Values estimated by a neural network (not calculations):

With ML-r2SCAN, we obtain for Cu9GaAl2 in P4/mmm an energy of formation of -0.2 eV per atom.
Calculations on Sm2CoRhS6 in P-1 with ML-r2SCAN+U yield an energy of formation of -1.4 eV per atom.
Calculations on Pt3PaI8 in P-3m1 with ML-HSE06+D3 yield an energy of formation of -0.5 eV per atom.
With ML-r2SCAN, we obtain for SrScGa2AgSe3S2 in Pm an energy of formation of -1.3 eV per atom.